## Sr3Nb4C12 (No. 123)
ML-DFT-PBEsol results
intrinsic resistivity at 300 K: 35.5 μΩ cm

## Sc18Mn3Ni3Pt3Rh4 (No. 25)
ML-DFT-r2SCAN results
intrinsic resistivity at 300 K: 104 μΩ cm